# Properties predicted by machine learning for materials that may not exist (not simulated directly)

Crystal, Symmetry, Functional, Average imaginary part of the interband relative permittivity (800–2500 nm)
Ca3Al2Si2, P42, ML-r2SCAN meta-GGA, 11.8
Ti5Ru6Zn, Immm, ML-r2SCAN meta-GGA, 20.4
Ir2NiGa, Fm-3m, ML-r2SCAN meta-GGA, 22.3
La5Co4Cu6Sb5N5, Cc, ML-r2SCAN meta-GGA, 19.6
MgAlSe2, R-3m, ML-r2SCAN meta-GGA, 1.2
AgScSnSe4, Imma, ML-r²SCAN+rVV10, 2.7
PtBiW, P213, ML-r2SCAN meta-GGA, 35.2
ThIrRuP2, I-4m2, ML-r2SCAN meta-GGA, 21.4
Ti2NbPt, Ama2, ML-r2SCAN meta-GGA, 59.5
Sr3SnMg8, R3m, ML-r2SCAN meta-GGA, 51.1
NbPt6In5, Cmmm, ML-r2SCAN meta-GGA, 45.9
InRu8, I4/mmm, ML-r2SCAN meta-GGA, 90.4
Co2PtB4, Fd-3m, ML-r2SCAN meta-GGA, 35.1
Li6MgAl2, Pnnm, ML-r2SCAN meta-GGA, 24.5
Ti6Zr2N, Fm-3m, ML-r2SCAN meta-GGA, 43.6
ZrCo3Pd3Pt2, P-3m1, ML-r2SCAN meta-GGA, 46.4
BaCuAl6, P4/mmm, ML-r2SCAN meta-GGA, 31.9
Sr2AuIn, P4/mmm, ML-r2SCAN meta-GGA, 25.3
ScGaAu, Cm, ML-r2SCAN meta-GGA, 27.1
YLaSb4Al2, P-6m2, ML-r2SCAN meta-GGA, 9.5
Re3Ni12Si, P4/mmm, ML-r2SCAN meta-GGA, 55.1
NaTlCr2Te4, P4/mmm, ML-r²SCAN+rVV10, 8.7
Sc5Bi4Se, I4/m, ML-r²SCAN+rVV10, 11.2
Hf4SiN3, P63/mmc, ML-r2SCAN meta-GGA, 46.8